{"compound": "CrCaAs2", "space_group": "R-3m, No. 166", "method": "ML-r²SCAN", "N(EF) [per eV per atom]": 0.407}
{"compound": "Al7CuSc2", "space_group": "P4mm, No. 99", "method": "ML-r²SCAN", "N(EF) [per eV per atom]": 0.316}
{"compound": "MnPd2Ir", "space_group": "I-4m2", "method": "ML-r²SCAN", "N(EF) [per eV per atom]": 0.79}
{"compound": "CuNbS2", "space_group": "P-6m2", "method": "ML-r²SCAN", "N(EF) [per eV per atom]": 0.0452}
{"compound": "TaScMo", "space_group": "Fmm2", "method": "ML-r²SCAN", "N(EF) [per eV per atom]": 0.93}
{"compound": "SnTi4Te8", "space_group": "R-3m, No. 166", "method": "ML-r²SCAN", "N(EF) [per eV per atom]": 0.511}
{"compound": "Sn3Be9N2", "space_group": "P-3m1, No. 164", "method": "ML-r²SCAN", "N(EF) [per eV per atom]": 0.167}
{"compound": "Pd13Ni2Mn3Ti9S6", "space_group": "P-62m, No. 189", "method": "ML-r²SCAN", "N(EF) [per eV per atom]": 0.512}
{"compound": "Bi16CuCo6Mn", "space_group": "P4/mmm, No. 123", "method": "ML-r²SCAN", "N(EF) [per eV per atom]": 0.405}
{"compound": "Cu2Li2Ge3", "space_group": "P-1, No. 2", "method": "ML-r²SCAN", "N(EF) [per eV per atom]": 0.249}
{"compound": "Sr6Ca7LaY", "space_group": "R-3", "method": "ML-r²SCAN", "N(EF) [per eV per atom]": 1.00}
{"compound": "SrAu3In4", "space_group": "P4/mmm", "method": "ML-r²SCAN", "N(EF) [per eV per atom]": 0.371}
{"compound": "CuZrSc2", "space_group": "P2/c, No. 13", "method": "ML-r²SCAN", "N(EF) [per eV per atom]": 0.89}
{"compound": "Zn3IrLa3", "space_group": "C2/m, No. 12", "method": "ML-r²SCAN", "N(EF) [per eV per atom]": 0.82}
{"compound": "GaTi3N2", "space_group": "P6_3/mmc, No. 194", "method": "ML-r²SCAN", "N(EF) [per eV per atom]": 0.499}
{"compound": "Ir3Mn2Ga", "space_group": "Cmmm, No. 65", "method": "ML-r²SCAN", "N(EF) [per eV per atom]": 0.366}